# Output of a DFT surrogate for real and hypothetical materials (not first-principles results)

compound  method  lattice vibrational free energy at 1000 K [meV/atom]
Ti2PbC MAX phase  ML-r²SCAN  -287